These calculated values have been blurred a little, so none is exact

According to approximate DFT-HSE06, C on O's site next to S on O's site in alpha-quartz SiO2 in P3221 (remark: C_O–S_O(+3) may not be converged; the host may rearrange around C_O–S_O(+2)) has a (+3/+2) charge transition level above the VBM of -0.18 eV.

At the approximate DFT-r2SCAN level, boron interstitial migration in HfO<sub>2</sub> (hafnium(IV) oxide) in P2<sub>1</sub>/c, no. 14 (monoclinic, q=+3) shows a [0 0 1] migration barrier of 0.07 eV.

According to approximate DFT-HSE06, a nearest-neighbor C<sub>N</sub>–C<sub>N</sub> pair in h-boron nitride in P6<sub>3</sub>/mmc, no. 194 has a (+1/0) charge transition level above the VBM of -0.2 eV.

According to approximate DFT-HSE06, a vacancy of Si next to interstitial F in 4H-SiC in P63mc (remark: v_Si–F_i can rearrange into a lower defect; v_Si can rearrange into a lower defect) has an association energy for neutral defects (positive = bound) of 5.63 eV.

According to approximate DFT-HSE06, a nearest-neighbor O<sub>i</sub>–H<sub>i</sub> pair in α-aluminum(III) oxide (remark: the host may rearrange around H_i–O_i(-3)) has a (−1/−3) charge transition level above the VBM of 6.31 eV.

According to approximate DFT-HSE06, Cu on Zn's site next to interstitial H in wurtzite ZnO in P63mc has an association energy for neutral defects (positive = bound) of 1.5 eV.

According to approximate DFT-HSE06, a nearest-neighbor V<sub>Al</sub>–Ge<sub>Al</sub> pair in wurtzite aluminium nitride in P6<sub>3</sub>mc, no. 186 has a (−1/−2) charge transition level above the VBM of 2.96 eV.